Properties predicted by machine learning for real and hypothetical materials (not simulated directly):

Calculations on the interface between Pd (111) and MgWO4 (010) with ML-r2SCAN+rVV10 with HSE06 band edges yield an n-type Schottky barrier height of 1.37 eV.
Calculations on the interface between Ca (001) and MgF2 (100) with ML-r2SCAN+rVV10 with HSE06 band edges yield an n-type Schottky barrier height of 1.36 eV.
With ML-r2SCAN+rVV10 with HSE06 band edges, we obtain for Al(001) on Si-ended La2SiO5(010) (X1 oxyorthosilicate structure) an n-type Schottky barrier height of 1.65 eV.
With ML-r2SCAN+rVV10 with HSE06 band edges, we obtain for the interface between AgMg (110) and La-terminated La2SiO5 (010) an n-type Schottky barrier height of 1.77 eV.
With ML-r2SCAN+rVV10 with HSE06 band edges, we obtain for the interface between Os (0001) and LiF (001) an n-type Schottky barrier height of 6.63 eV.
Calculations on the interface between CuZn (110) and KTaO3 (110) with ML-r2SCAN+rVV10 with HSE06 band edges yield an n-type Schottky barrier height of -0.34 eV.
Calculations on the interface between Zn (0001) and Ta2O5 (100) with ML-r2SCAN+rVV10 with HSE06 band edges yield an n-type Schottky barrier height of 0.41 eV.
With ML-r2SCAN+rVV10 with HSE06 band edges, we obtain for the interface between Na (110) and KBr (110) an n-type Schottky barrier height of 0.94 eV.